Output of a DFT surrogate.

Task: estimate the ML-DFT-r2SCAN result for orthorhombic Ta3W (space group Immm).
Answer: bulk elastic modulus 226 GPa

Q: What does ML-DFT-r2SCAN give for orthorhombic H4La9Mn3O24 (space group Pnma)?
A: The total (electronic + ionic) dielectric constant is 19.9.

Q: What does ML-DFT-r2SCAN give for monoclinic Ca2Hf3N6Ta (space group C2/m)?
A: The ħω_p is 4.53 eV.

Task: estimate the ML-r²SCAN+U result for the (11-1) surface of MgMnSi2O6 (space group C2/c) (from the bulk band edges).
Answer: E_vac − E_VBM 5.53 eV

Q: What does ML-BEEF-vdW, on RPBE's structures give for the (102) face of tetragonal Cu2FeNi2 (space group P4/mmm)?
A: The E_ads(N) from BEEF-vdW is -0.04 eV.

Task: estimate the ML-DFT-r2SCAN result for triclinic BeO21Y2ZnZr8 (space group P-1).
Answer: heat of formation -3.54 eV per atom

Task: estimate the ML-HSE06+SOC result for InAs0.1875P0.8125/In0.25Ga0.75As0.25Sb0.75 on InP(001) (remark: this method failed a lab check).
Answer: conduction band offset of In0.25Ga0.75As0.25Sb0.75 with respect to InAs0.1875P0.8125 0.30 eV

Task: estimate the ML-DFT-HSE06 result for monoclinic Al2Cu3Ge4O14 (space group C2).
Answer: ε_inf 3.11

Q: What does ML-r²SCAN+rVV10 give for Ir (001) on a K2NiF4-structured Sr2TiO4 (001) substrate (remark: this method failed a lab check)?
A: The interfacial cleavage energy is 1.46 J/m^2.

Q: What does ML-r²SCAN+rVV10 give for the B6P (01-12)/La2Hf2O7 (110) interface (remark: this method failed a lab check)?
A: The work of separation (WoS) is 1.44 J/m^2.

Task: estimate the ML-r²SCAN with HSE06 band edges result for O on S's site in Li2CdSnS4 (space group Pmn21) (in the growth that favours it most) (remark: further charges may be stable).
Answer: defect formation energy with E_F halfway between the VBM and CBM 0.92 eV

Task: estimate the ML-r²SCAN+rVV10 with HSE06 band edges result for Ag (111) on a wurtzite-structured BeO (10−10) substrate.
Answer: electron injection barrier 5.25 eV